Estimates, from a fitted model

Columns: ML-estimated Debye temperature [kelvin]; ML-estimated thermal conductivity k [W/(m K)]; ML-estimated enthalpy of formation [eV atom⁻¹]; ML-estimated highest Γ-point phonon frequency [wavenumbers]; ML-estimated rigidity [GPa]
Eu₃Fe₂ | 153 1.8 0.03 190 13
MnGe₃ | 367 10 -0.05 260 56
TiNbGe | 415 19 -0.61 330 90
Zn5CoSbP3 | 335 3.2 -0.35 370 44
BaSn₂Pt₂ | 177 16 -0.85 170 26
Zn₃Te₆Si₂ | 185 2.1 -0.36 440 16
LiCaP | 495 5.1 -1.19 400 43
LaNiAl₄Si₂ | 459 22 -0.55 400 57
LiVIr | 337 24 -0.34 410 66
Lu₀.₈Fe₀.₂ | 192 3.6 -0.10 160 30
HfBa₃NiTeO₉ | 407 2.6 -2.73 750 71
GdGe3Ir | 285 14 -0.70 280 54
AlCo₃N | 500 18 -0.43 580 100
Ge3HoV | 345 3.1 -0.56 290 69
Sm₀.₇₅Dy₀.₂₅ | 162 7.7 -0.05 120 20
TiNiP | 518 8 -1.07 430 100